The ML-estimated hardness of Hf<sub>1.57</sub>Ni<sub>2</sub>Sn<sub>1.43</sub>, for what it's worth, is 8.0 GPa.
"RhPt<sub>4</sub>","ML-estimated hardness","0.73 GPa"